Neural-network predictions.

WMo3Re4 (space group C2) was studied in ML-r²SCAN, where its shear modulus G equals 135 GPa.